{"compound": "Cu2CdSiTeSe3", "space_group": "Cm", "method": "ML-r2SCAN+rVV10", "directionally averaged lattice thermal conductivity κl at 300 K for a monoisotopic composition (Peierls–Boltzmann equation, r2SCAN) [W m-1 K-1]": 3.2}
{"compound": "VHF4", "space_group": "P2_1/c, No. 14", "method": "ML-HSE06 hybrid DFT", "predicted band-gap energy [eV]": 3.74}
{"compound": "2L-SiCl3", "method": "ML-r2SCAN+rVV10", "remark": "this method failed a lab check", "ideal work of separation [J/m2]": 0.135}
{"compound": "Bi4S3O15", "space_group": "C2/c, No. 15", "method": "ML-r2SCAN meta-GGA", "B0 [GPa]": 67}
{"compound": "Ba2Ti6O13", "space_group": "C2/m, No. 12", "method": "ML-HSE06 hybrid DFT", "high-frequency dielectric constant": 6.09}
{"compound": "Rb2AlF5 (rubidium pentafluoroaluminate)", "space_group": "Pnma, No. 62", "method": "ML-r2SCAN meta-GGA", "G [GPa]": 18.6}
{"compound": "SrLu2O4", "space_group": "Pnma", "system": "Zr on Lu's site", "method": "ML-DD-RSH-CAM", "remark": "further charges may be stable", "(+1/0) CTL above the VBM [eV]": 6.09}
{"compound": "NaMgCuAgP2Se8", "space_group": "I-4, No. 82", "method": "ML-r2SCAN+rVV10", "plasma frequency [eV]": 1.18}
{"compound": "KSbTeSe", "space_group": "Pmn21", "method": "ML-r2SCAN+rVV10", "mh* [m0]": 0.51}
{"compound": "bilayer CoNiTe4", "method": "ML-r2SCAN+rVV10", "remark": "this method failed a lab check", "ideal work of separation [J/m2]": 0.713}
{"compound": "manganese telluride (10-12) on top of praseodymium nitride (100)", "method": "ML-r2SCAN+rVV10", "remark": "this method failed a lab check", "work of separation W_sep [J/m2]": 0.85}
{"compound": "Mn2Mg5", "space_group": "P6_3/mmc, No. 194", "system": "(0001) surface", "method": "ML-r2SCAN meta-GGA", "energy of fluorine adsorption with the regularized-restored SCAN (r²SCAN) functional [eV]": -2.32}
{"compound": "Si0.86Al0.1Mg0.04O1.91 glass", "method": "ML-r2SCAN meta-GGA", "remark": "a learned potential made the glass", "predicted energy gap including band tails [eV]": 4.98}
{"compound": "MgYOxNy glass (Mg:Y = 63:37, O:N = 63:37)", "method": "an ML model of a learned potential", "ρ [g/cc]": 3.91}
{"compound": "BaCo3Sb8Se4S12", "space_group": "P-421m", "method": "ML-r2SCAN meta-GGA", "mh* [m0]": 3.7}
{"compound": "Sc17S21N3", "space_group": "P1, No. 1", "system": "V(N)", "method": "ML-r2SCAN with HSE06 band edges", "remark": "further charges may be stable", "(0/-1) CTL above the VBM [eV]": 2.33}
{"compound": "Al3Pd on amorphous Al2O3", "method": "ML-r2SCAN meta-GGA", "remark": "a learned potential made the glass", "work per unit area to separate the interface without relaxation [J/m2]": 1.61}
{"compound": "AgEuO2", "space_group": "P-3m1", "system": "Ag on Eu's site", "method": "ML-DD-RSH-CAM", "remark": "further charges may be stable", "(0/-1) CTL above the VBM [eV]": 1.56}
{"compound": "Al2NbO5", "space_group": "P2_1/c, No. 14", "system": "Al(i)", "method": "ML-r2SCAN with HSE06 band edges", "remark": "further charges may be stable", "(+1/0) CTL above the VBM [eV]": 1.64}
{"compound": "GdY3Au4Br24", "space_group": "C2/m", "method": "ML-r2SCAN+rVV10", "mh* [m0]": 2.95}
{"compound": "amorphous In78Ti22 oxide", "method": "ML-r2SCAN+rVV10", "remark": "a learned potential made the glass", "ρ [g/cc]": 6.31}
{"compound": "I4/mmm Pt2Si(112) on R-3 CaPdF6(01-12)", "method": "ML-r2SCAN+rVV10 with HSE06 band edges", "remark": "this method failed a lab check", "electron injection barrier [eV]": 0.95}
{"compound": "SrTiO4", "space_group": "I41/a", "system": "(101) surface, from the bulk band edges", "method": "ML-r2SCAN meta-GGA", "IP [eV]": 5.20}
{"compound": "Ti2AlN/zinc oxide (0001) Schottky contact", "method": "ML-r2SCAN meta-GGA", "interfacial energy γ [J/m2]": -4.73}